{"compound": "Ba2Zn6PtAu4", "space_group": "I4/m", "method": "ML-r2SCAN", "formation energy per atom [eV atom⁻¹]": -0.5}
{"compound": "Ti2MoGa2", "space_group": "P4/mbm", "system": "(301) slab", "method": "ML-RPBE", "DFT (RPBE) adsorption energy for O* [eV]": -2.4}
{"compound": "Pb(S2)2", "space_group": "P3m1", "method": "ML-r2SCAN", "electron effective mass [m₀]": 0.5}
{"compound": "CrCoAl2S6", "space_group": "P4_2/nmc", "method": "ML-r2SCAN+U", "remark": "without LO-TO splitting", "highest optical phonon frequency at Γ [cm-1]": 464}